Neural-network predictions for materials that may not exist.

BaRa3Mo4O16 (space group Pbcn) / ML-r2SCAN meta-GGA / electron effective mass along the c axis 4.6 m_0
Cu2CdGeS4 (space group P-42m) / ML-r2SCAN meta-GGA / electron effective mass along the c axis 0.154 m_0
RbInSiO4 (space group R-3) / ML-r2SCAN meta-GGA / electron effective mass along the c axis 0.53 m_0
Li15V3Co2O12F9 (space group P-1) / ML-r2SCAN+U+rVV10 / electron effective mass along the c axis 10.2 m_0
CsRbGa2As2O7 (space group Imm2) / ML-r2SCAN meta-GGA / electron effective mass along the c axis 1.82 m_0
Nb2Mn3O8 (space group Pmn2_1) / ML-r2SCAN+U / electron effective mass along the c axis 5.0 m_0
U2V2O11 (space group P2_1/c) / ML-r2SCAN meta-GGA / electron effective mass along the c axis 10.0 m_0
C12H8ClNO2S2 (space group P-1) / ML-r2SCAN+rVV10 / electron effective mass along the c axis 4.4 m_0